PdAg<sub>4</sub>Sc<sub>6</sub>Y (space group P-31m) by ML-r2SCAN meta-GGA → Fermi velocity v<sub>F</sub> (rms) 2.89 ×10⁵ m/s
V<sub>2</sub>Pt<sub>5</sub>Ca (space group Immm) by ML-r2SCAN meta-GGA → Fermi velocity v<sub>F</sub> (rms) 2.90 ×10⁵ m/s
Ag<sub>2</sub>Ti<sub>5</sub>Sc<sub>2</sub> (space group P4/mmm) by ML-r2SCAN meta-GGA → Fermi velocity v<sub>F</sub> (rms) 2.25 ×10⁵ m/s
Ga<sub>2</sub>PtInZr<sub>2</sub> (space group P-6m2) by ML-r2SCAN meta-GGA → Fermi velocity v<sub>F</sub> (rms) 4.22 ×10⁵ m/s
RhGa<sub>3</sub>Th<sub>2</sub>La<sub>2</sub> (space group I4/mmm) by ML-r2SCAN meta-GGA → Fermi velocity v<sub>F</sub> (rms) 3.33 ×10⁵ m/s
In<sub>2</sub>TiZr (space group I4/mmm) by ML-r2SCAN meta-GGA → Fermi velocity v<sub>F</sub> (rms) 3.49 ×10⁵ m/s
InRh<sub>2</sub>Mg<sub>3</sub> (space group P4/mmm) by ML-r2SCAN meta-GGA → Fermi velocity v<sub>F</sub> (rms) 8.1 ×10⁵ m/s
Pd<sub>18</sub>Zn<sub>15</sub>NbZr<sub>2</sub> (space group P3m1) by ML-r2SCAN meta-GGA → Fermi velocity v<sub>F</sub> (rms) 4.13 ×10⁵ m/s
AlAu<sub>2</sub>Cu<sub>4</sub> (space group I4/mmm) by ML-r2SCAN meta-GGA → Fermi velocity v<sub>F</sub> (rms) 8.9 ×10⁵ m/s
In<sub>6</sub>MgCa<sub>5</sub> (space group Immm) by ML-r2SCAN meta-GGA → Fermi velocity v<sub>F</sub> (rms) 7.14 ×10⁵ m/s
Bi<sub>2</sub>MnMg<sub>4</sub> (space group P2<sub>1</sub>/m) by ML-r2SCAN meta-GGA → Fermi velocity v<sub>F</sub> (rms) 4.16 ×10⁵ m/s
Sc2CuAg (space group P21/m) by ML-r2SCAN meta-GGA → Fermi velocity v<sub>F</sub> (rms) 3.24 ×10⁵ m/s
Cu<sub>4</sub>Au<sub>5</sub>Sc (space group P-43m) by ML-r2SCAN meta-GGA → Fermi velocity v<sub>F</sub> (rms) 6.87 ×10⁵ m/s
AuLa<sub>2</sub>Te<sub>4</sub> (space group P2<sub>1</sub>/m) by ML-r2SCAN+rVV10 → Fermi velocity v<sub>F</sub> (rms) 11.3 ×10⁵ m/s
Ga<sub>4</sub>Au<sub>3</sub>BiBa<sub>2</sub> (space group P-4m2) by ML-r2SCAN meta-GGA → Fermi velocity v<sub>F</sub> (rms) 5.48 ×10⁵ m/s
NiWNb (space group I4mm) by ML-r2SCAN meta-GGA → Fermi velocity v<sub>F</sub> (rms) 4.85 ×10⁵ m/s